Neural-network predictions for possibly hypothetical materials

When Si0.71La0.25Mg0.04O1.84 glass is calculated with ML-DFT-r2SCAN (remark: a learned potential made the glass), the ΔE_f is -3.13 eV per atom.

We ran ML-DFT-r2SCAN on Al0.48Si0.34Ti0.1Mg0.08O1.68 glass (remark: a learned potential made the glass) and found that its ΔE_f is -3.03 eV per atom.

We ran ML-DFT-r2SCAN on amorphous Y51Si42La7 oxide (remark: a learned potential made the glass) and found that its ΔE_f is -3.46 eV per atom.

We ran ML-DFT-r2SCAN on silicon scandium titanium oxynitride glass (Sc/(Si+Sc+Ti) = 0.23, Ti/(Si+Sc+Ti) = 0.12, N/(N+O) = 0.19) (remark: a learned potential made the glass) and found that its ΔE_f is -2.70 eV per atom.